Rough figures, taken from calculations and perturbed at random.

Next is migration of the Sr_Ge–Vac_Ge pair in rutile GeO2 (charge state -6) (remark: The guest and the vacancy have formal charges of one sign, so they may repel, and be kept together only by the definition), where approximate DFT-r2SCAN puts the upper-bound migration energy Em parallel to the (1 -1 0) plane at about 3.10 eV.
The approximate DFT-r2SCAN prediction for the upper bound for the barrier height of long-range 3-D migration of Ni_i migration in zircon-type ZrSiO4 (charge state 0) is 2.61 eV.
The upper bound for the barrier height of long-range 3-D migration that approximate DFT-r2SCAN assigns to migration of the N_O–Vac_O pair in monoclinic ZrO2 (charge state +1) is 2.30 eV.
For a system consisting of migration of the Sb_Si–Vac_Si pair in 4H-SiC (charge state -2, unpaired electrons: 1), the approximate DFT-r2SCAN upper bound for the barrier height of long-range 3-D migration is about 4.11 eV.
The predicted upper bound for the barrier height of long-range 3-D migration for C migration by the interstitial mechanism in SnO (P4/nmm, tetragonal, charge -2) (remark: In r2SCAN a form with the displaced host atom further from the guest, or the host further rearranged, lies up to 0.8 eV below the lowest compact form), using approximate DFT-r2SCAN, is about 1.87 eV.
Note on migration of the Zr_Al–Vac_Al pair in θ-Al2O3 (charge state -2): upper bound for the barrier height of long-range 3-D migration with approximate DFT-r2SCAN is about 3.91 eV.
At the approximate DFT-r2SCAN level, the upper-bound migration energy Em parallel to the (0 0 1) plane for Fe_i migration in ordered crystalline InGaZnO4 (charge state +3, unpaired electrons: 5) is about 1.5 eV.
Within the approximate DFT-r2SCAN approximation, the upper bound for the barrier height of long-range 3-D migration for He_i migration in AlN (charge state 0) takes the value 1.94 eV.
For Mo_i migration in 4H-SiC (charge state 0) (remark: The lowest form's or the saddle's largest moves, in the smaller cell and then in HSE06, add up to over 0.8 Å, so HSE06's value is less sure; If the spin changes on the way, to 2 unpaired electrons, the barrier in r2SCAN could be as low as 3.34 eV), approximate DFT-r2SCAN gives the upper bound for the barrier height of long-range 3-D migration as about 3.78 eV.
Density functional theory with approximate DFT-r2SCAN puts the upper bound for the barrier height of long-range 3-D migration for Zr migration by the vacancy mechanism in La2O3 (P-3m1, hexagonal, on La's site, paired with a vacancy of La, charge -2) at about 3.27 eV.
The short answer is that the approximate DFT-r2SCAN upper bound for the barrier height of long-range 3-D migration for Au migration by the interstitial mechanism in ZrO2 (P21/c, monoclinic, charge -1) (remark: The r2SCAN search in 96 sites also met a path whose top is at only about 1.3 eV) is 3.11 eV.
System: Ag_i migration in 4H-SiC (charge state +1); functional: approximate DFT-r2SCAN; upper bound for the barrier height of long-range 3-D migration: about 1.20 eV.
